According to ML-r2SCAN+rVV10, the AuIn2(111)/ML SnSe contact has a unrelaxed work of separation of 0.64 J/m². According to ML-r2SCAN with HSE06 band edges, a Tb-for-Si substitution in GeSiS4 [I-4] (under the most favorable growth conditions for the defect) (remark: further charges may be stable) has a formation energy with Fermi level in mid gap of 2.01 eV. According to ML-r2SCAN, the PdSnS3 (20-1) surface [C2/m] has an ionization energy of 6.23 eV. At the ML-r2SCAN+rVV10 level, a film of Pm-3m TiIr3(100) on Fdd2 TiP2S6(100) (remark: this method failed a lab check) shows a work of separation of 2.75 J/m².